Estimated by a model fitted to DFT

{"compound": "α-Al2O3", "system": "Be on the Al sublattice paired with one Li atom in an interstitial position at nearest-neighbour distance", "method": "estimated HSE06", "binding energy of the 0 complex [eV]": 1.03}
{"compound": "zinc-blende InP", "system": "fluorine at a phosphorus site next to substitutional phosphorus on the indium sublattice", "method": "ML-estimated HSE06", "binding energy, neutral complex from neutral partners [eV]": 1.83}
{"compound": "polar orthorhombic HfO2", "system": "Fe occupying one Hf site and Ba occupying one Hf site side by side", "method": "ML-estimated HSE06", "E_B (neutral) [eV]": 1.04}
{"compound": "bulk 2H-WSe2", "system": "O on Se's site next to Ta on W's site", "method": "surrogate HSE06", "E_B (neutral) [eV]": 0.34}
{"compound": "monoclinic ZrO2", "system": "complex of Ca in place of one Zr atom and a Co interstitial", "method": "surrogate HSE06", "neutral complex dissociation energy [eV]": 5.4}
{"compound": "quartz-type GeO2", "system": "tin in place of one germanium atom next to zirconium at a germanium site", "method": "estimated HSE06", "neutral complex dissociation energy [eV]": -0.07}
{"compound": "α-quartz SiO2", "system": "arsenic in place of one oxygen atom next to a H_i interstitial", "method": "ML-estimated HSE06", "pair binding energy for a Fermi level at mid-gap [eV]": 2.95}
{"compound": "wurtzite AlN", "system": "first-neighbour pair formed by a single Fe interstitial and As at a site normally held by Al", "method": "estimated HSE06", "stabilization energy of the pair in As_Al(0) + Fe_i(0) → As_Al–Fe_i(0) [eV]": 0.97}